Compound, Symmetry, Theory, CIE 1976 lightness
V6Mo, R-3, ML-r²SCAN, 79.8
CaNiRhAs2, "I-4m2, #119", ML-r²SCAN, 73.2
In5Ni, "Cmmm, #65", ML-r²SCAN, 89.9
PdNi2Cu3, "P6/mmm, #191", ML-r²SCAN, 82.2
Ag2VSn, I4/mmm, ML-r²SCAN, 79.2
LaNiGe6, "P4/mmm, #123", ML-r²SCAN, 83.5
Nb3W2Mo2, R-3m, ML-r²SCAN, 80.6
Rh2VIn, I4/mmm, ML-r²SCAN, 80.9